GaS monolayer contacted by Hf (0001) by ML-r2SCAN+rVV10 => unrelaxed work of adhesion 5.5 J/m2
h-BN monolayer contacted by Nb (110) by ML-r2SCAN+rVV10 => unrelaxed work of adhesion 1.0 J/m2
Bi₂Te₃ monolayer contacted by PdTe₂ by ML-r2SCAN+rVV10 => unrelaxed work of adhesion 0.3 J/m2
PtTe₂ monolayer contacted by PtTe by ML-r2SCAN+rVV10 => unrelaxed work of adhesion 0.4 J/m2
ZrSe₂ monolayer contacted by Tl (0001) by ML-r2SCAN+rVV10 => unrelaxed work of adhesion 0.6 J/m2
phosphorene monolayer contacted by NbS₂ by ML-r2SCAN+rVV10 => unrelaxed work of adhesion 0.4 J/m2
HfSe₂ monolayer contacted by RhTe₂ by ML-r2SCAN+rVV10 => unrelaxed work of adhesion 0.3 J/m2
WSi₂N₄ monolayer contacted by PdTe₂ by ML-r2SCAN+rVV10 => unrelaxed work of adhesion 0.3 J/m2
SnSe₂ monolayer contacted by TaN (100) by ML-r2SCAN+rVV10 => unrelaxed work of adhesion 3.6 J/m2
monolayer Bi2Se3 on Y(0001) by ML-r2SCAN+rVV10 => unrelaxed work of adhesion 5.3 J/m2
ZrNCl monolayer contacted by RhTe₂ by ML-r2SCAN+rVV10 => unrelaxed work of adhesion 0.2 J/m2
monolayer SnS2 on Cu(110) by ML-r2SCAN+rVV10 => unrelaxed work of adhesion 4.4 J/m2
BiOBr monolayer contacted by Ni (100) by ML-r2SCAN+rVV10 => unrelaxed work of adhesion 0.7 J/m2
WS₂ monolayer contacted by Y (101̄0) by ML-r2SCAN+rVV10 => unrelaxed work of adhesion 1.8 J/m2
BiOI monolayer contacted by PdTe₂ by ML-r2SCAN+rVV10 => unrelaxed work of adhesion 0.2 J/m2
monolayer α-In2Se3 (tetrahedral In down) on Ga(010) by ML-r2SCAN+rVV10 => unrelaxed work of adhesion 0.5 J/m2